Note: every value here is a machine-learned estimate of the named method's result; none was calculated or measured. Some random noise has been added.

Modelling Sn-site Mn paired with Sn-site Y in α-SnO (No. 129) with estimated HSE, one finds that the association energy for neutral pair from neutral constituents (energy cost of separating the pair) is 0.5 eV.
At the estimated r²SCAN level, the segregation energy per dopant atom for one Ge atom in place of a host Si atom at the interface of WB (relaxed from COD 9008954) on Si (110) (remark: an idealized interface) is 0.22 eV.
System: a single H interstitial at the plane of contact between a-Sc0.6La0.4O1.5 and Si (001) (remark: an idealized interface; a learned potential made the glass); functional: estimated r²SCAN; segregation energy (energy change on moving the dopant from inside the semiconductor to its most stable interface site): -1.66 eV.
This section concerns Cu on Zn's site next to interstitial vanadium in zinc-blende ZnS (F-43m), whose pair binding energy (neutral defects, energy cost of separating the pair) in estimated HSE is 3.53 eV.
The estimated HSE data give the binding energy (positive if they attract) (between neutral defects) for the Te–P complex (Te_O–P_O) in cubic Sc2O3 (No. 206) as 1.1 eV.
For a Mo interstitial adjacent to substitutional As on the B site in zinc-blende BN, we find the estimated HSE pair binding energy (positive = bound) for neutral pair from neutral constituents to be about 1.3 eV.
The value we adopt for the estimated HSE binding energy (positive if they attract) (between neutral defects) of the chlorine-tellurium pair (Cl_S–Te_S) in 2H-molybdenum(IV) sulfide is -0.11 eV.
Result for the In (101)/Al-terminated γ-LiAlO2-type LiAlO2 (101) interface after the addition of 12.0 Cl atoms per square nanometre (remark: not checked against measurements), estimated r²SCAN level, film-substrate work of separation (including relaxation, with the impurity remaining on the surface where it is more stable): about 1.0 J/m^2.
The estimated r²SCAN functional places the interfacial work of separation for Pd (001) deposited over N at a coverage of 3/4 ML on rock salt-type MgO (110) (remark: not checked against measurements) at 0.01 J/m^2.
The short answer is that the estimated r²SCAN best-site segregation energy (interface minus semiconductor interior) for an extra N atom between lattice sites at the Ge (001) face beneath a layer of a-HfO2 (remark: an idealized interface; a learned potential made the glass) is -0.9 eV.
